Estimates, from a fitted model

# ML-estimated bulk modulus B [GPa]; ML-estimated Vickers hardness [GPa]; ML-estimated Debye temperature [K]
Ba3MoNb0.9Ta0.1O8.5, 70 4.5 323
PtSe, 104 2.6 192
KAl(GeO3)2, 83 9 496
Zn0.6Si0.4, 79 5.3 383
Rb4MnSe2O8, 36.1 1.6 247
KHBr2, 13.1 0.23 162
BaSbO2F, 44.3 2.5 240
PtTi2, 187 6.4 341
Sm2Ti2Se7, 69 2.6 241
Ce4NdCu, 27.0 0.9 138
La0.94Ho0.06B2, 125 12 520
Er2Pb2O7, 167 10 367
Na2ZnF4, 52 1.7 383
Zr2Tb2O7, 170 13 521
CoRu2O4 (P42/mbc), 196 9 407
TbW, 99 2.9 188